Calculated results with some random noise added

- zinc-blende SiC, complex of aluminum replacing a silicon atom and an Al_Si substitution: approximate HSE06 (remark: Al_Si(0) may not be converged) binding energy (positive if they attract) (Al_Si(-1) + Al_Si(0) → Al_Si–Al_Si(-1)) 0.17 eV
- 2H-WSe2 (P63/mmc), nearest-neighbor pair of a hydrogen atom at an interstitial site and a hydrogen interstitial: approximate HSE06 stabilization energy of the pair in H_i(+1) + H_i(+1) → H_i–H_i(+2) -0.37 eV
- CaF2 (Fm-3m), nearest-neighbor pair of an extra, interstitial hydrogen atom and a V_Ca vacancy: approximate HSE06 ε(0/-1) referenced to the valence band edge 1.58 eV
- α-quartz SiO2, C_O-Na_i pair: approximate HSE06 (remark: C_O–Na_i(+1) is lower with its parts further apart) transition level above valence band (+1/0) 3.45 eV